Surrogate-model predictions

Within surrogate hybrid DFT (HSE06), a complex of a Ge atom occupying a Ce lattice site and a Te atom occupying an O lattice site in fluorite CeO2 is found to have a pairing energy (> 0 is attractive) for Ge_Ce⁰ + Te_O⁴⁺ -> (Ge_Ce-Te_O)⁴⁺ of 2.01 eV.